Estimates, from a fitted model

Columns: ML-estimated electrical resistivity [μΩ·cm]; ML-estimated highest zone-center phonon frequency [cm⁻¹]
CePtIn2.6Zn1.4: 33.5 207
Nd(Zn3Ru)4: 66 280
K0.9215Rb0.0285Ni1.86Se2: 296 263
CoV2Te4: 765 254
Nb4.25Ta0.52Te4: 236 254
CaIn5: 28.2 164
Sc5Ge7Pt9: 171 276
NdGeIr: 175 234